triclinic Ba2CeNpO6 (space group P-1), 300 K; ML-r²SCAN; 90% quantile of the κL-weighted phonon frequency distribution: 276 cm⁻¹